formula & theory & remark & result \\
\hline
amorphous Zr$_{0.6}$Ga$_{0.4}$O$_{1.8}$ in contact with Si & ML-r²SCAN with hybrid band edges & a learned potential made the glass; this method failed a lab check & conduction band discontinuity (Zr$_{0.6}$Ga$_{0.4}$O$_{1.8}$ relative to Si) 1.0 eV \\
amorphous Zr$_{0.6}$Al$_{0.4}$O$_{1.8}$ in contact with Si & ML-r²SCAN with hybrid band edges & a learned potential made the glass; this method failed a lab check & conduction band discontinuity (Zr$_{0.6}$Al$_{0.4}$O$_{1.8}$ relative to Si) 1.3 eV \\
amorphous Al$_2$Ti$_2$O$_7$ in contact with MoS$_2$ monolayer & ML-r²SCAN with hybrid band edges & a learned potential made the glass; this method failed a lab check & conduction band discontinuity (Al$_2$Ti$_2$O$_7$ relative to MoS$_2$) 1.0 eV \\
amorphous Sc2O3 on InSb & ML-r²SCAN with hybrid band edges & a learned potential made the glass; this method failed a lab check & conduction band discontinuity (Sc$_2$O$_3$ relative to InSb) 3.2 eV \\